{"formula": "TaAsO4", "sg": "I-4m2", "xc": "ML-r²SCAN", "optical permittivity ε_opt": 4.5}